Estimated by a model fitted to DFT

Within ML-estimated r²SCAN+rVV10, LaPt2(110) deposited on YP(100) is found to have a work of separation of 2.11 J/m².
Within ML-estimated r²SCAN+rVV10, TiIr3(111) deposited on Sr2ZnN2(001) (remark: this method failed a lab check: work of separation) is found to have a work of separation of 1.2 J/m².
NbAs2(20-1) deposited on MnPt(110) was studied in ML-estimated r²SCAN+rVV10, where its work of separation equals 2.69 J/m².
Within ML-estimated r²SCAN+rVV10, BeSe(110) deposited on MgTe2(110) is found to have a work of separation of 0.34 J/m².
R3m NiS(11-20) on Im-3m Na(110) was studied in ML-estimated r²SCAN+rVV10, where its work of separation equals 1.89 J/m².
Pd13Te3(111) deposited on FeGa3(111) was studied in ML-estimated r²SCAN+rVV10 (remark: this method failed a lab check: work of separation), where its work of separation equals 3.59 J/m².
Cs2Se3(010) deposited on La2O2Te(102) was studied in ML-estimated r²SCAN+rVV10, where its work of separation equals 0.43 J/m².
Within ML-estimated r²SCAN+rVV10, AlP(110) deposited on LaRhO3(100) is found to have a work of separation of 2.63 J/m².
Within ML-estimated r²SCAN+rVV10, KAlF4(001) deposited on SiO2(100) (P41212) is found to have a work of separation of 0.49 J/m².
Within ML-estimated r²SCAN+rVV10, SrTiO3(100) deposited on SrCN2(01-12) is found to have a work of separation of 1.05 J/m².
ZrPtGe(100) deposited on Cr3C2(001) was studied in ML-estimated r²SCAN+rVV10, where its work of separation equals 4.07 J/m².
Within ML-estimated r²SCAN+rVV10, Ni(100) deposited on TiGa3(112) is found to have a work of separation of 4 J/m².
Within ML-estimated r²SCAN+rVV10, Pd7Se4(100) deposited on ZrS(001) is found to have a work of separation of 1.31 J/m².
YGe(111) deposited on ZrTe2(0001) was studied in ML-estimated r²SCAN+rVV10, where its work of separation equals 0.78 J/m².
Within ML-estimated r²SCAN+rVV10, Cu6Sn5(110) deposited on BaWO4(001) (remark: this method failed a lab check: work of separation) is found to have a work of separation of 0.52 J/m².
Within ML-estimated r²SCAN+rVV10, Rh2P(110) deposited on Cu3Al(001) is found to have a work of separation of 2.84 J/m².